ML estimates for materials that may not exist

ML-DFT-PBEsol gives MnYSe₂ in P4/nmm, #129 a resistivity at 300 K of 75 μΩ cm. ML-DFT-HSE06 gives CsBCl₄ in Pmn2₁, #31 a predicted band gap of 7.25 eV. ML-r2SCAN, quasi-harmonic to first order gives Pd₂₀Pm₃Si₆ in Fm-3m, #225 a mean linear thermal expansion at 300 K by r2SCAN of 12.6 10⁻⁶/K. ML-r2SCAN+D3 predicts that amorphous Si37Sb29As8Te26 (remark: a learned potential made the glass) has a predicted gap without tail states of 1.12 eV. ML-r2SCAN with HSE06 band edges predicts that niobium at the zirconium position in Zr₃Ca₄Sr₂O₁₂ in P-4, #81 (growth conditions most conducive to defect formation) (remark: further charges may be stable) has a formation energy with Fermi level in mid gap of -0.42 eV. an ML model of a learned potential predicts that amorphous 32.9Al₂O₃·60.1SiO₂·7La₂O₃ has a density of 2.96 g/cm³. ML-r2SCAN+U gives Li2Ni3O2F4 in F-43m an electron effective mass of 2.16 m_e. ML-DFT-r2SCAN predicts that GaNb₂HfCa in I-4m2, #119 has a shear modulus of 29.1 GPa. ML-r2SCAN+rVV10 predicts that a neutral sulfur vacancy in CuKS₂ in C2/c, #15 (S-rich chemical potentials) has a formation energy of 0.98 eV. ML-r2SCAN+U and HSE06 predicts that MoCaO₄ in Pbam, #55 has a static dielectric constant of 9.8. ML-DFT-HSE06 gives Np₃MnAl₂O₁₂ in R-3m, #166 a predicted band gap of 1.80 eV. ML-DFT-r2SCAN gives InNi₆Mn in P4/mmm, #123 a predicted band gap of 0.00 eV. ML-DFT-r2SCAN gives SnAgCa in P-6m2, #187 a shear modulus of 31.5 GPa. ML-DFT-HSE06 gives NbTiLaO₆ in Pna2₁, #33 a predicted band gap of 4.44 eV. ML-r2SCAN+rVV10 gives VNb₂Rb₃O₆ in R3, #146 a bulk modulus of 99 GPa. ML-DFT-r2SCAN gives a NbSi₂/diamond(111) Schottky junction an interface energy of 3.59 J/m². ML-DFT-r2SCAN predicts that amorphous 39Ta₂O₅·17.8In₂O₃·30.5ZnO·12.7Al₂O₃ (remark: a learned potential made the glass) has a static dielectric constant of 16.0. ML-DFT-r2SCAN predicts that a Tl/InAlP₂(001) Schottky junction has an interface energy of 0.70 J/m². ML-r2SCAN+rVV10 gives double-layer InSeBr (remark: this method failed a lab check) a work of separation of 0.204 J/m². ML-r2SCAN with HSE06's shift gives amorphous As₂₁Sb₄₃Se₃₆ (remark: a learned potential made the glass; this method failed a lab check) a predicted Tauc gap of 0.70 eV. ML-DFT-HSE06 gives Fe₃O₃(OH)₃·H₂O in P1, #1 a predicted band gap of 3.28 eV. ML-DFT-r2SCAN gives the (103) Cu₂ZrCa surface in P4/mmm, #123 a work function of 3.18 eV. ML-DFT-r2SCAN gives Sc₂Mn₁₄SiSn₂₁ in P4/mmm, #123 a shear modulus of 35.6 GPa. ML-r2SCAN+rVV10 with HSE06 band edges predicts that GaP(110) (F-43m) deposited on MoTe₂(0001) (P6₃/mmc) has a valence offset (film less substrate) of -0.54 eV.